These calculated values have been blurred a little, so none is exact.

Approximate HSE06 predicts the pair binding energy (neutral defects, positive means attraction) for an aluminum–antimony defect pair (AlGe–SbGe) in Ge to be 0.72 eV.
If approximate r²SCAN is used for a fluorine–vacancy defect pair (FO–VSn) in rutile SnO2 (P42/mnm) (remark: F_O–v_Sn can rearrange into a lower defect), the resulting metastable (-2/-1) charge transition level above the VBM is 0.89 eV.
For the pair binding energy (C_N^{+3} + Zn_Ga^{0} + h⁺ -> (C_N-Zn_Ga)^{+4}, positive means attraction) for a carbon–zinc defect pair (CN–ZnGa) in GaN (remark: the host may rearrange around C_N(+3)), the approximate HSE06 value is about 3.9 eV.
In the approximate HSE06 description of a chlorine–titanium defect pair (ClC–TiSi) in 4H-SiC (P63mc), the pair binding energy (neutral defects, positive means attraction) is about 1.4 eV.
This section concerns a carbon–lanthanum defect pair (CO–LaZr) in HfZrO4 (Pc, alloy in an ordered configuration), whose pair binding energy (C_O^{+2} + La_Zr^{-1} -> (C_O-La_Zr)^{+1}, positive means attraction) in approximate HSE06 is about 0.96 eV.
The short answer is that the approximate HSE06 segregation energy from bulk GaAs for Te_As at the Al0.25Ga0.75As/GaAs(001) interface (areal density 1.56 × 10¹⁴ cm⁻²) is 0.0 eV.
We consider titanium interstitial migration in 4H-SiC (q = +2, unpaired electrons: 2), for which the approximate r²SCAN upper bound on the 3D migration barrier is 3.75 eV.
